ML-r2SCAN with HSE06 band edges predicts that V3Pt on 3C-SiC(001) (remark: this method failed a lab check) has an n-type Schottky barrier of 0.42 eV.
ML-r2SCAN with HSE06 band edges gives a film of Zr2Si on AlP(001) (remark: this method failed a lab check) an n-type Schottky barrier of 0.50 eV.
ML-r2SCAN with HSE06 band edges gives a film of Mg2Er on α-Ga2O3(0001) (remark: this method failed a lab check; 4f levels left out) an n-type Schottky barrier of -0.14 eV.
ML-r2SCAN with HSE06 band edges predicts that a film of CrB on Si(100), with F segregation (remark: this method failed a lab check) has an n-type Schottky barrier of 0.61 eV.
ML-r2SCAN with HSE06 band edges predicts that a film of BaGe6 on 4H-SiC(0001) (remark: this method failed a lab check) has an n-type Schottky barrier of 0.92 eV.
ML-r2SCAN with HSE06 band edges predicts that a film of Lu5Si3 on Si(110) (remark: this method failed a lab check) has an n-type Schottky barrier of 0.34 eV.
ML-r2SCAN with HSE06 band edges predicts that a film of Ta3Sn on AlN(000-1) (remark: this method failed a lab check) has an n-type Schottky barrier of 2.20 eV.
ML-r2SCAN with HSE06 band edges gives a film of HfRh3 on 6H-SiC(0001) (remark: this method failed a lab check) an n-type Schottky barrier of 1.22 eV.
ML-r2SCAN with HSE06 band edges predicts that a film of TiCu2Al on Si(100), with B segregation (remark: this method failed a lab check) has an n-type Schottky barrier of 0.35 eV.
ML-r2SCAN with HSE06 band edges gives a film of AuAl2 on α-Ga2O3(11-20) (remark: this method failed a lab check) an n-type Schottky barrier of 0.16 eV.
ML-r2SCAN with HSE06 band edges gives a film of YZn on GaAs(100) (remark: this method failed a lab check) an n-type Schottky barrier of 0.27 eV.
ML-r2SCAN with HSE06 band edges gives a film of NiSi2 on Ge(110) (remark: this method failed a lab check) an n-type Schottky barrier of 0.54 eV.
ML-r2SCAN with HSE06 band edges gives a film of Re2P on InAlP2(001) (remark: this method failed a lab check) an n-type Schottky barrier of 1.07 eV.
ML-r2SCAN with HSE06 band edges predicts that LaZn on β-Ga2O3(100) (remark: this method failed a lab check) has an n-type Schottky barrier of 0.04 eV.
ML-r2SCAN with HSE06 band edges predicts that a film of Cr3Ga on CdS(10-10) (remark: this method failed a lab check) has an n-type Schottky barrier of 0.16 eV.
ML-r2SCAN with HSE06 band edges predicts that a film of Hf2Ga3 on diamond(111) (remark: this method failed a lab check) has an n-type Schottky barrier of 4.02 eV.